Learned estimates of DFT results for materials that may not exist (not calculations).

Compound, Space group, Case, Method, IP [eV]
K2LiGaP2, Ibam, "(101) surface, from the bulk band edges", ML-HSE, 3.89
InGaP2, R3m, "(11-20) surface, from the bulk band edges", ML-HSE, 5.43
As2SrZn2 (10-12) surface, "P-3m1, No. 164", from the bulk band edges, ML-HSE, 4.00
Br6Eu4S (11-20) surface, "P6_3mc, No. 186", from the bulk band edges, ML-HSE, 4.66